Rough figures, taken from calculations and perturbed at random

formula, symmetry, system, theory, result
monoclinic HfO2, -, Ta_Hf substitution, approximate HSE06, +1/0 level relative to the VBM 4.43 eV
silicon, -, complex of In in place of one Si atom and a Te_Si substitution, approximate HSE06, transition level for +1/0 relative to the VBM 0.86 eV
α-Al2O3, R-3c, C_Al-La_Al complex, approximate HSE06, transition level above valence band (+1/0) 4.27 eV
HfZrO4, Pc, "nearest-neighbor pair of interstitial H and Mg replacing a Hf atom, an ordered alloy", approximate HSE06, location of ε(-1/-3) above the valence band edge 4.55 eV